Machine-learning estimates for known or invented materials (not simulated directly)

When AlIn3La2Zn4 [P-4m2, No. 115] is calculated with ML-r2SCAN meta-GGA, the longitudinal speed of sound is 4.19 km s⁻¹. We ran ML-r2SCAN meta-GGA on Pt3Sn2 [Pnma, No. 62] and found that its longitudinal speed of sound is 3.89 km s⁻¹. We ran ML-r2SCAN meta-GGA on BRhS2 [I212121, No. 24] and found that its longitudinal speed of sound is 6.44 km s⁻¹. When Ca2Ru5B4 [Fmmm] is calculated with ML-r2SCAN meta-GGA, the longitudinal speed of sound is 6.07 km s⁻¹. We ran ML-r²SCAN+rVV10 on AlTe4V [C2/c, No. 15] and found that its longitudinal speed of sound is 2.45 km s⁻¹. We ran ML-r²SCAN+U on cubic B7INi3O13 boracite and found that its longitudinal speed of sound is 8.39 km s⁻¹. We ran ML-r2SCAN meta-GGA on Cu6Mg4PdY6Zn2 [P4mm, No. 99] and found that its longitudinal speed of sound is 4.41 km s⁻¹. When RbSc(SO4)2 [C2/m] is calculated with ML-r2SCAN meta-GGA, the longitudinal speed of sound is 4.42 km s⁻¹. When Fe4MgMn4O24Sr7 [R3m, No. 160] is calculated with ML-r2SCAN meta-GGA, the longitudinal speed of sound is 7.38 km s⁻¹. When GdH2O2Y [Pmc21, No. 26] is calculated with ML-r2SCAN meta-GGA, the longitudinal speed of sound is 5.87 km s⁻¹. When Cr2CsMo6Se9 [F-43m, No. 216] is calculated with ML-r2SCAN meta-GGA, the longitudinal speed of sound is 3.45 km s⁻¹. When H3NaO6Sn2 [Cm, No. 8] is calculated with ML-r²SCAN+rVV10, the longitudinal speed of sound is 5.17 km s⁻¹. When SrRuCs2 [P21/m] is calculated with ML-r2SCAN meta-GGA, the longitudinal speed of sound is 2.08 km s⁻¹. When BiMgPt5 [Fmmm, No. 69] is calculated with ML-r2SCAN meta-GGA, the longitudinal speed of sound is 3.82 km s⁻¹. When AuLaS2 [Pnnm, No. 58] is calculated with ML-r²SCAN+rVV10, the longitudinal speed of sound is 3.49 km s⁻¹. When TiPdAu6 [P4/mmm] is calculated with ML-r2SCAN meta-GGA, the longitudinal speed of sound is 3.48 km s⁻¹. We ran ML-r²SCAN+U on Al4Cu9MnO24Ru [R3, No. 146] and found that its longitudinal speed of sound is 7.80 km s⁻¹. We ran ML-r2SCAN meta-GGA on Sc4Pt3Mg [P21/m] and found that its longitudinal speed of sound is 4.19 km s⁻¹. When Ti2SiSn3H36C6O18 [P-1] is calculated with ML-r²SCAN+rVV10, the longitudinal speed of sound is 3.55 km s⁻¹. When AgP4Ru2Te14 [P-1, No. 2] is calculated with ML-r2SCAN meta-GGA, the longitudinal speed of sound is 2.68 km s⁻¹. When Cr2Cu2Ge5S12 [Pm, No. 6] is calculated with ML-r2SCAN meta-GGA, the longitudinal speed of sound is 4.43 km s⁻¹. When Al3FePt2Sc3 [P-62m, No. 189] is calculated with ML-r2SCAN meta-GGA, the longitudinal speed of sound is 5.04 km s⁻¹. We ran ML-r2SCAN meta-GGA on AgGaOS [Cc, No. 9] and found that its longitudinal speed of sound is 4.40 km s⁻¹. When Mn6O12SiSr [I41/acd, No. 142] is calculated with ML-r²SCAN+U, the longitudinal speed of sound is 7.31 km s⁻¹. When CrCs3F7 [Pbam, No. 55] is calculated with ML-r²SCAN+U, the longitudinal speed of sound is 2.91 km s⁻¹. We ran ML-r²SCAN+rVV10 on Mg5Ge5Te2As6P25 [P-1] and found that its longitudinal speed of sound is 4.50 km s⁻¹. We ran ML-r2SCAN meta-GGA on S8Sc5Sn5Y3 [C2/m, No. 12] and found that its longitudinal speed of sound is 5.03 km s⁻¹. When CaH3O7STb [P21/c, No. 14] is calculated with ML-r2SCAN meta-GGA, the longitudinal speed of sound is 5.44 km s⁻¹. We ran ML-r2SCAN meta-GGA on As2HfZr3 [R-3m, No. 166] and found that its longitudinal speed of sound is 5.07 km s⁻¹. We ran ML-r2SCAN meta-GGA on Pa7Nb2Pd7Ru10Pt10 [P4/mmm] and found that its longitudinal speed of sound is 4.73 km s⁻¹. We ran ML-r2SCAN meta-GGA on Ca5S4Se [C2/m, No. 12] and found that its longitudinal speed of sound is 6.38 km s⁻¹. When Al3PdSr2 [P63/mmc, No. 194] is calculated with ML-r2SCAN meta-GGA, the longitudinal speed of sound is 4.95 km s⁻¹.